ErGa (Fm-3m); ML-r2SCAN (remark: 4f levels left out); estimated bandgap energy: 0.00 eV
Ga(010) in contact with RuO₂(101); ML-r²SCAN+rVV10 (remark: this method failed a lab check); work of separation: 2.18 J/m2